Approximate values from a learned model for known or invented materials (not calculations)

formula; space group; functional; remark; result
Ga₀.₅In₀.₅P/GaP₀.₁₈₇₅As₀.₈₁₂₅ heterojunction, coherently strained to (110)-oriented GaAs; -; ML-HSE06+SOC; this method failed a lab check; hole barrier from the first layer into the second layer -0.4 eV
cubic CdS(110)/YF₃(010) heterointerface; -; ML-r2SCAN+rVV10 with HSE06 band edges; -; hole barrier from the film into the substrate 4.3 eV
SrNdGaO4; Aem2; ML-r²SCAN; -; formation energy from the elements -3.0 eV per atom
Zn₃Fe₃GeReP₈; R3m; ML-r²SCAN; -; predicted band gap 0.0 eV
Y₃PdAl₃; C2/m; ML-r²SCAN; -; shear modulus of elasticity 35 GPa
amorphous Mn72Ni18La10 oxynitride with 32% N; -; ML-r²SCAN; a learned potential made the glass; static dielectric constant 15
Al₀.₇₅In₀.₂₅As/In₀.₂₅Al₀.₇₅As₀.₅Sb₀.₅ heterojunction, coherently strained to (001)-oriented ZnTe; -; ML-HSE06+SOC; this method failed a lab check; hole barrier from the first layer into the second layer -0.3 eV
GaAs/Al₀.₆₂₅Ga₀.₃₇₅As₀.₆₈₇₅P₀.₃₁₂₅ heterojunction, coherently strained to (001)-oriented GaAs; -; ML-HSE06+SOC; this method failed a lab check; electron barrier from the first layer into the second layer 0.1 eV